Learned estimates of DFT results for real and hypothetical materials

Formula	Space group	Functional	Volume [Å³/atom]
Er3As2Te	P-3m1, No. 164	ML-r2SCAN+rVV10	25